{"formula": "AgSnBr3(0 0 1) surface", "sg": "P21/m", "case": "from the bulk band edges", "xc": "ML-r²SCAN+rVV10", "ionisation energy [eV]": 6.21}
{"formula": "A15 Nb(1 0 0) surface", "xc": "ML-r²SCAN+rVV10", "workfunction [eV]": 3.97}
{"formula": "ScNi2Ga/Ge(110) Schottky contact", "xc": "ML-r²SCAN with HSE06 band edges", "remark": "this method failed a lab check", "Schottky barrier Φ_n [eV]": 0.38}
{"formula": "Zr2Pt2Bi", "sg": "P4/mbm", "case": "neutral V_Zr, μ_Zr at the Zr-rich limit", "xc": "ML-DFT (r2SCAN)", "formation energy [eV]": 2.65}
{"formula": "Hf2Po2Se7S", "sg": "Amm2", "xc": "ML-hybrid DFT (HSE06)", "electronic contribution to the dielectric constant": 11.2}
{"formula": "amorphous P92Zr8", "xc": "ML-DFT (r2SCAN)", "remark": "a learned potential made the glass", "volumetric mass density [g/cm^3]": 3.42}
{"formula": "Ba4Nb2O9", "sg": "P21/c", "case": "neutral V_Nb, μ_Nb at the Nb-rich limit", "xc": "ML-DFT (r2SCAN)", "formation energy [eV]": 13.63}
{"formula": "Fm-3m SnF3(110) on R-3m LiPb(11-20)", "xc": "ML-r²SCAN+rVV10", "remark": "this method failed a lab check", "W_sep [J m⁻²]": 1.08}
{"formula": "CuZn(110) on GaN(10−10) (wurtzite structure)", "xc": "ML-r²SCAN+rVV10 with HSE06 band edges", "Schottky barrier Φ_n [eV]": 1.47}
{"formula": "Ca2Ni2GeSi", "sg": "P4mm", "xc": "ML-DFT (r2SCAN)", "ΔE_f [eV per atom]": -0.57}
{"formula": "GaAs0.5625Sb0.4375–Al0.875Ga0.125Sb heterointerface grown on GaP0.5Sb0.5(001)", "xc": "ML-HSE06 + SOC", "remark": "this method failed a lab check", "band offset CBM(Al0.875Ga0.125Sb) − CBM(GaAs0.5625Sb0.4375) [eV]": 0.13}
{"formula": "amorphous Ge34Si12S46Se8", "xc": "ML-r²SCAN+D3", "remark": "a learned potential made the glass", "estimated E_g (without band tails) [eV]": 1.91}